crystal & symmetry & case & method & remark & result \\
\hline
(011) Ag$_{2}$TiSe$_{3}$ surface & Pnma, no. 62 & - & ML-r²SCAN & - & surface energy 0.25 J/m2 \\
Cmcm Pd$_{3}$S (111)/P2$_{1}$/c ZrO$_{2}$ (110) & - & - & ML-r2SCAN+rVV10 with HSE06 band edges & this method failed a lab check & E$_{c}$ − E$_{F}$ at the interface 2.36 eV \\
SrCa$_{3}$Mg$_{3}$GaN & P1, no. 1 & - & ML-GGA-PBEsol & - & bulk modulus 33.8 GPa \\
Zr4Ta13AuO42 & P1 & - & ML-r2SCAN, quasi-harmonic to first order & - & mean linear thermal expansion coefficient at 300 K from r2SCAN 3.6 10⁻⁶/K \\
amorphous Cu68Zr23Y9 oxynitride with 50% N & - & - & ML-r2SCAN+rVV10 & a learned potential made the glass & Young modulus 98 GPa \\
junction between InP$_{0.6875}$Sb$_{0.3125}$ and In$_{0.5625}$Ga$_{0.4375}$As$_{0.5625}$Sb$_{0.4375}$ (substrate: InP(001)) & - & - & ML-HSE06 with spin–orbit coupling & this method failed a lab check & valence band lineup (InP$_{0.6875}$Sb$_{0.3125}$ measured from In$_{0.5625}$Ga$_{0.4375}$As$_{0.5625}$Sb$_{0.4375}$) -0.21 eV \\
Y$_{2}$BiSbS$_{6}$ & P2$_{1}$/m, no. 11 & S$_{Sb}$ & ML-r2SCAN+rVV10 with HSE06 band edges & further charges may be stable & (0/−1) thermodynamic transition level above the valence band edge 0.60 eV \\
Fm-3m Au(111) on R-3m BaTiF6(10-10) & - & - & ML-r2SCAN+rVV10 & this method failed a lab check & work of separation 0.30 J/m2 \\
Ti2N on AlP(001) & - & - & ML-r2SCAN with HSE06 band edges & this method failed a lab check & E$_{c}$ − E$_{F}$ at the interface 0.65 eV \\
Cs8Sb2Te & Immm & - & ML-r2SCAN+rVV10 & without LO-TO splitting & ω$_{max}$(Γ) 126 cm-1 \\
Cu8Ni4Mo4Se3S21 & P1 & - & ML-r2SCAN+rVV10 & - & predicted band gap 0.00 eV \\
Al$_{4}$SbAs$_{3}$ & P$\bar{4}$3m, no. 215 & - & ML-r2SCAN+rVV10 & - & bulk modulus 72 GPa \\